Estimates for ideal, clean interfaces

Calculations on a Cu₂CdGeTe₄(001)/Cs₂GeF₆(110) junction with ML-r2SCAN+rVV10 yield a work of separation of 0.19 J/m².